Within ML-HSE06, F replacing Te in Ag2CdSiTe2Se2 (C2, no. 5) (remark: further charges may be stable) is found to have a transition level below conduction band (+1/0) of 0.0 eV.

Rb2UCrS4 (P2/m, no. 10) was studied in ML-r²SCAN+rVV10, where its resistivity times mean free path along best axis equals 72 ×10⁻¹⁶ Ω m².